Within ML-r2SCAN with HSE06 band edges, V<sub>Be</sub> in BeSiN<sub>2</sub> [Cm, #8] (remark: further charges may be stable) is found to have a transition level above valence band (0/-1) of 1.37 eV. H<sub>i</sub> in RhGeSe<sub>3</sub> [R-3, #148] was studied in ML-r2SCAN+rVV10 with HSE06 band edges (remark: further charges may be stable), where its transition level above valence band (0/-1) equals 0.76 eV. N<sub>Te</sub> in Na<sub>3</sub>In<sub>2</sub>AlTe<sub>6</sub> [I-42d, #122] was studied in ML-HSE (remark: further charges may be stable), where its transition level above valence band (0/-1) equals 0.49 eV. Ge<sub>Al</sub> in AgAlGeTe<sub>4</sub> [I-4, #82] was studied in ML-HSE (remark: further charges may be stable), where its transition level above valence band (0/-1) equals 0.95 eV. Within ML-r2SCAN with HSE06 band edges, Li on Zn's site in ZnSnAsP [I212121] (remark: further charges may be stable) is found to have a transition level above valence band (0/-1) of 0.01 eV. Within ML-HSE, Be on In's site in InAlN2 [Pna21] (remark: further charges may be stable) is found to have a transition level above valence band (0/-1) of 0.69 eV. Within ML-r2SCAN with HSE06 band edges, V<sub>N</sub> in ScAl<sub>3</sub>N<sub>4</sub> [Cm, #8] (remark: further charges may be stable) is found to have a transition level above valence band (0/-1) of 4.29 eV. As<sub>O</sub> in PdSe<sub>2</sub>O<sub>5</sub> [C2/c, #15] was studied in ML-HSE (remark: further charges may be stable), where its transition level above valence band (0/-1) equals 1.74 eV. Nb on Al's site in AlAs [P63mc] was studied in ML-r2SCAN+rVV10 with HSE06 band edges (remark: further charges may be stable), where its transition level above valence band (0/-1) equals 1.80 eV. Li<sub>Hg</sub> in Cu<sub>2</sub>HgSiTe<sub>2</sub>Se<sub>2</sub> [C2, #5] was studied in ML-HSE (remark: further charges may be stable), where its transition level above valence band (0/-1) equals 0.04 eV. Within ML-r2SCAN+rVV10 with HSE06 band edges, H<sub>i</sub> in Ag<sub>3</sub>SbSe<sub>2</sub>S<sub>2</sub> [C2, #5] (remark: further charges may be stable) is found to have a transition level above valence band (0/-1) of 0.90 eV. Within ML-HSE, Bi on N's site in BaZrN2 [P4/nmm] (remark: further charges may be stable) is found to have a transition level above valence band (0/-1) of 1.86 eV. N<sub>O</sub> in YNbO<sub>4</sub> [C2/c, #15] was studied in ML-HSE (remark: further charges may be stable), where its transition level above valence band (0/-1) equals 1.86 eV. Within ML-HSE, N on O's site in Al2Mo3O12 [Pbcn] (remark: further charges may be stable) is found to have a transition level above valence band (0/-1) of 2.45 eV. V<sub>O</sub> in Sc<sub>3</sub>BiS<sub>2</sub>O<sub>4</sub> [P-1, #2] was studied in ML-r2SCAN with HSE06 band edges (remark: further charges may be stable), where its transition level above valence band (0/-1) equals 2.31 eV. Within ML-HSE, Li<sub>Mg</sub> in MgMoO<sub>4</sub> [P2/c, #13] (remark: further charges may be stable) is found to have a transition level above valence band (0/-1) of 0.84 eV. Within ML-r2SCAN with HSE06 band edges, Ni<sub>Mg</sub> in Mg<sub>3</sub>(AsO<sub>4</sub>)<sub>2</sub> [P2<sub>1</sub>/c, #14] (remark: further charges may be stable) is found to have a transition level above valence band (0/-1) of 5.35 eV. Within ML-r2SCAN+rVV10 with HSE06 band edges, Na<sub>Mg</sub> in MgZnSe<sub>2</sub> [Pna2<sub>1</sub>, #33] (remark: further charges may be stable) is found to have a transition level above valence band (0/-1) of 0.69 eV. Ga<sub>Sn</sub> in β-SnB<sub>4</sub>O<sub>7</sub> was studied in ML-r2SCAN with HSE06 band edges (remark: further charges may be stable), where its transition level above valence band (0/-1) equals 2.22 eV. Within ML-HSE, Mg on Ga's site in Ga8SbAs7 [F-43m] (remark: further charges may be stable) is found to have a transition level above valence band (0/-1) of 0.03 eV. Within ML-HSE, Ni on Sn's site in Ag2BeSnSe4 [I-4] (remark: further charges may be stable) is found to have a transition level above valence band (0/-1) of 0.31 eV. Hafnium-site vanadium in Hf<sub>3</sub>SnO<sub>8</sub> [P2, #3] was studied in ML-HSE (remark: further charges may be stable), where its transition level above valence band (0/-1) equals 2.94 eV. Within ML-r2SCAN with HSE06 band edges, Ho on Si's site in Ho3CuSiSe7 [P63] (remark: further charges may be stable; 4f levels left out) is found to have a transition level above valence band (0/-1) of 0.26 eV. As<sub>i</sub> in NaAsSe<sub>2</sub> [C2/c, #15] was studied in ML-HSE (remark: further charges may be stable), where its transition level above valence band (0/-1) equals 0.97 eV.